# Estimates from a network trained on simulations (not calculations)

Q: What does ML-DFT-r2SCAN give for Ag5Mg3 (space group No. 63)?
A: The interband contribution to ε_2 at 0.5 eV is 99.

Task: estimate the ML-DFT-r2SCAN result for ThCoSiNiGe (space group No. 160).
Answer: interband contribution to ε_2 at 0.5 eV 38.2

Q: What does ML-r2SCAN+rVV10 give for Au3SbTe (space group No. 160)?
A: The interband contribution to ε_2 at 0.5 eV is 1.34.

Q: What does ML-DFT-r2SCAN give for AlW2Nb3Ti3 (space group No. 189)?
A: The interband contribution to ε_2 at 0.5 eV is 109.

Q: What does ML-DFT-r2SCAN give for TaNb2V (space group I4/mmm)?
A: The interband contribution to ε_2 at 0.5 eV is 113.

Q: What does ML-DFT-r2SCAN give for AlGaFe2Co2 (space group P2/m)?
A: The interband contribution to ε_2 at 0.5 eV is 41.5.

Task: estimate the ML-DFT-r2SCAN result for Sc3TaAg2 (space group P1).
Answer: interband contribution to ε_2 at 0.5 eV 78

Q: What does ML-r2SCAN+rVV10 give for ZnSnS (space group P21/c)?
A: The interband contribution to ε_2 at 0.5 eV is 3.32.

Q: What does ML-DFT-r2SCAN give for InAu6Zr5 (space group No. 71)?
A: The interband contribution to ε_2 at 0.5 eV is 87.

Task: estimate the ML-r2SCAN+rVV10 result for YbCsS2 (space group No. 194).
Answer: interband contribution to ε_2 at 0.5 eV 2.97

Q: What does ML-DFT-r2SCAN give for Ca2FGa2 (space group C2/m)?
A: The interband contribution to ε_2 at 0.5 eV is 16.1.

Task: estimate the ML-DFT-r2SCAN result for Sr4Sn6PdAu (space group Pnma).
Answer: interband contribution to ε_2 at 0.5 eV 35.1

Q: What does ML-DFT-r2SCAN give for RuTi3B7 (space group No. 63)?
A: The interband contribution to ε_2 at 0.5 eV is 65.

Q: What does ML-DFT-r2SCAN give for Zr3CO3 (space group No. 11)?
A: The interband contribution to ε_2 at 0.5 eV is 16.8.

Task: estimate the ML-DFT-r2SCAN result for Ni6Sr2GeAs (space group No. 12).
Answer: interband contribution to ε_2 at 0.5 eV 58

Q: What does ML-DFT-r2SCAN give for Sc2CaSrGe4 (space group No. 119)?
A: The interband contribution to ε_2 at 0.5 eV is 30.6.

Task: estimate the ML-DFT-r2SCAN result for Sn2Pd5In (space group No. 36).
Answer: interband contribution to ε_2 at 0.5 eV 88

Task: estimate the ML-DFT-r2SCAN result for InRu4Ti5 (space group No. 123).
Answer: interband contribution to ε_2 at 0.5 eV 46

Task: estimate the ML-DFT-r2SCAN result for YZr2Li3 (space group P4/mmm).
Answer: interband contribution to ε_2 at 0.5 eV 60

Task: estimate the ML-DFT-r2SCAN result for Al3NiSn2 (space group No. 123).
Answer: interband contribution to ε_2 at 0.5 eV 95

Task: estimate the ML-DFT-r2SCAN result for HgGaMn4Sb2As (space group No. 123).
Answer: interband contribution to ε_2 at 0.5 eV 46

Q: What does ML-DFT-r2SCAN give for Ag6PdGe (space group No. 38)?
A: The interband contribution to ε_2 at 0.5 eV is 101.

Q: What does ML-DFT-r2SCAN give for In2Cu2Pt4B (space group No. 139)?
A: The interband contribution to ε_2 at 0.5 eV is 46.

Task: estimate the ML-DFT-r2SCAN result for Mg24NiSb6Ir6 (space group No. 8).
Answer: interband contribution to ε_2 at 0.5 eV 49